- Hf2ZrGaC2 in P63/mmc: ML-DFT-r2SCAN (remark: probably metallic, and in good metals electrons carry most of the heat) minimum lattice thermal conductivity 1.2 W/(m K)